{"formula": "In₀.₁₈₇₅Ga₀.₈₁₂₅As₀.₁₈₇₅Sb₀.₈₁₂₅/Al₀.₆₂₅Ga₀.₃₇₅As₀.₄₃₇₅Sb₀.₅₆₂₅ heterojunction grown on InP(001)", "xc": "ML-HSE06+SOC", "remark": "this method failed a lab check", "conduction band discontinuity ΔE_c (positive if higher in Al₀.₆₂₅Ga₀.₃₇₅As₀.₄₃₇₅Sb₀.₅₆₂₅) [eV]": 0.42}
{"formula": "TlNaS2", "sg": "R-3m", "xc": "ML-r²SCAN", "static dielectric constant ε_0": 21.2}
{"formula": "BaSn0.75Ge0.25O3/YGaO3 on SrTiO3(001)", "xc": "an ML model of a dielectric-dependent hybrid+SOC", "remark": "this method failed a lab check", "conduction band discontinuity ΔE_c (positive if higher in YGaO₃) [eV]": 3.38}
{"formula": "In₀.₄₃₇₅Al₀.₅₆₂₅As₀.₈₁₂₅P₀.₁₈₇₅/In₀.₃₇₅Ga₀.₆₂₅As₀.₅₆₂₅P₀.₄₃₇₅ heterojunction grown on GaAs(001)", "xc": "ML-HSE06+SOC", "remark": "this method failed a lab check", "conduction band discontinuity ΔE_c (positive if higher in In₀.₃₇₅Ga₀.₆₂₅As₀.₅₆₂₅P₀.₄₃₇₅) [eV]": -0.32}
{"formula": "La₃Ba₃Pt₂Ga", "sg": "P6̄2m, #189", "xc": "ML-r²SCAN", "ΔH_f [eV per atom]": -0.63}
{"formula": "Sr4GeTe2", "sg": "I-42d", "xc": "ML-r²SCAN", "optical dielectric constant calculated with r2SCAN": 8.4}
{"formula": "SiO₂/HfO₂ (amorphous, oxide dipole layer with Tm/Sr = 50/50)", "xc": "ML-r²SCAN", "remark": "a learned potential made the glass; this method failed a lab check; the HfO2 is largely crystalline", "threshold voltage shift [V]": -0.763}
{"formula": "VSbTe", "sg": "P2₁3, #198", "case": "(100) facet, from the bulk band edges", "xc": "ML-r²SCAN", "ionization potential [eV]": 4.80}
{"formula": "Sc₆Ta₃Ti₂N₉", "sg": "Amm2, #38", "case": "(151) facet", "xc": "ML-RPBE", "ΔE_O (RPBE) [eV]": -2.83}
{"formula": "cubic TaC (100)/cubic PbS (100) interface", "xc": "ML-r2SCAN+rVV10", "remark": "this method failed a lab check", "ideal work of separation (W_sep) [J m⁻²]": 0.93}
{"formula": "InAs/In₀.₆₂₅Al₀.₃₇₅P₀.₆₈₇₅Sb₀.₃₁₂₅ heterojunction grown on InP(001)", "xc": "ML-HSE06+SOC", "remark": "this method failed a lab check", "valence band discontinuity ΔE_v (positive if higher in InAs) [eV]": 0.10}
{"formula": "MnRhZrO5", "sg": "Cc", "xc": "ML-r2SCAN+U", "predicted energy gap [eV]": 0.38}
{"formula": "Pd (111)–rock salt-type TaC (110) interface", "xc": "ML-r2SCAN+rVV10", "remark": "this method failed a lab check", "separation work [J m⁻²]": 4.57}
{"formula": "MoAu₃Ni₁₂", "sg": "P4/mmm, #123", "xc": "ML-r²SCAN", "ΔH_f [eV per atom]": 0.08}
{"formula": "CrPd2Au", "sg": "I4/mmm", "case": "(103) surface", "xc": "ML-r²SCAN", "surface energy [J m⁻²]": 1.63}
{"formula": "CsInIrO6", "sg": "P-31c", "case": "neutral O vacancy, O-rich", "xc": "ML-r²SCAN", "defect formation enthalpy ΔH_f [eV]": 0.56}